README: all listed values are machine-learned estimates of what the stated method would give and should not be cited as calculations or measurements. Some random noise has been added.

Here the neutral-state binding energy for one Bi atom in place of a host P atom adjacent to a single Si atom replacing P in zinc-blende InP is given by ML-HSE06 as about 0.03 eV.
For N on the Si sublattice at the interface between Ti3Pt5 and Si(110) (remark: an idealized interface), the energy of segregation (dopant at the optimal interface site minus dopant in the semiconductor) expected from ML-r2SCAN is about -1.68 eV.
For the Cr interstitial attached to a vacant site bordered by four Be in substitutional positions in Ge (Fd-3m), ML-HSE06 gives the interstitial binding energy (relative to the existing neutral cluster and a distant neutral interstitial, positive if bound) as 1.20 eV.
Q: What is the ML-HSE06 binding energy (energy released when two neutral defects form a neutral pair) for a substitutional Ta atom with one vanadium atom in an interstitial position as its nearest neighbour in Ge? A: 1.9 eV.
In the ML-HSE06 description of the Co interstitial paired with Ru occupying one Ge site at nearest-neighbour distance in SiGe (F-43m), the pair binding energy (energy of the isolated neutral defects minus that of the neutral pair) is 1.10 eV.
